Approximate values from a learned model:

[ML-r2SCAN] Hf3Fe3CuGe2 in P-62m: width of hyperbolic range = 0.000 eV
[ML-r2SCAN] Zn4NiAg in P4/mmm: width of hyperbolic range = 0.000 eV
[ML-r2SCAN] NbCo2Si3 in P4/mmm: width of hyperbolic range = 0.000 eV
[ML-r2SCAN] Y2Fe4GeAs3 in P-4m2: width of hyperbolic range = 0.000 eV
[ML-r²SCAN+rVV10] La4ScAsRhSe3 in P2/m: width of hyperbolic range = 0.000 eV
[ML-r2SCAN] PuNiRhAs2 in P4/nmm: width of hyperbolic range = 0.000 eV
[ML-r2SCAN] TiRhZn in P-3m1: width of hyperbolic range = 0.000 eV
[ML-r2SCAN] Ti6TaAl3 in P2_1/m: width of hyperbolic range = 0.000 eV